Machine-learning estimates, not calculations

[ML-estimated HSE06] wurtzite AlN [P63mc], Fe_Al-V_Al pair: pair binding energy (Fe_Al(0) + v_Al(-1) → Fe_Al–v_Al(-1)) = 0.38 eV
[surrogate HSE06] baddeleyite-type HfO2, nearest-neighbour configuration of a single F interstitial and the C_Hf substitutional defect: energy gain upon C_Hf(-4) + F_i(-1) → C_Hf–F_i(-5) = -0.16 eV
[ML-HSE06] 4H-SiC, extra N atom between lattice sites directly beside Cd at a site normally held by Si: binding energy (Fermi level at the conduction band's bottom) = -0.8 eV
[estimated HSE06] β-Ga2O3, Li on Ga's site next to O on Ga's site (remark: shallow levels aren't counted): ε(-2/-3) above the valence band maximum = 3.7 eV